{"formula": "GaBiSe3", "sg": "Pnma, No. 62", "xc": "ML-r²SCAN + SOC", "magnitude of the valence-band spin splitting [meV]": 0.00}
{"formula": "WO2 (tungsten dioxide)", "sg": "P6_3/mmc, No. 194", "case": "W-on-O antisite defect (WO)", "xc": "ML-hybrid DFT (HSE06)", "remark": "further charges may be stable", "transition level ε(-/0) measured down from the CBM [eV]": 0.70}
{"formula": "Rb5AgP2", "sg": "R-3m", "case": "at 300 K", "xc": "ML-DFT (r2SCAN)", "median group velocity of heat-carrying phonons [km s⁻¹]": 1.46}
{"formula": "Nd2GeO5", "sg": "Pnma, No. 62", "xc": "ML-DFT (r2SCAN)", "sum of IR intensities [km/mol]": 6406}